Sc$_7$Ta$_3$O$_{18}$ (P1, no. 1), nitrogen-for-oxygen substitution, at the defect's most favorable μ limit | ML-r²SCAN with HSE06 band edges (remark: further charges may be stable) | formation energy with Fermi level at valence band top (charge -1): 4.12 eV
silicon (Fd$\bar{3}$m, no. 227), boron substitutional, at the defect's most favorable μ limit | ML-r²SCAN with HSE06 band edges (remark: further charges may be stable) | formation energy with Fermi level at valence band top (charge -1): 1.43 eV
La$_2$Ag$_2$O$_2$TeS (P4mm, no. 99), lanthanum vacancy defect, at the defect's most favorable μ limit | ML-r²SCAN with HSE06 band edges (remark: further charges may be stable) | formation energy with Fermi level at valence band top (charge -1): 3.64 eV
Mg$_2$CoO$_3$ (Cmc2$_1$, no. 36), cobalt vacancy defect, at the defect's most favorable μ limit | ML-r²SCAN with HSE06 band edges (remark: further charges may be stable) | formation energy with Fermi level at valence band top (charge -1): 4.58 eV